Machine-learning estimates, not calculations

surrogate HSE06 gives carbon at an oxygen site paired with tungsten substituting for hafnium in monoclinic HfO2 a defect-pair binding energy for C_O(+6) + W_Hf(+2) → C_O–W_Hf(+8) of -2.31 eV.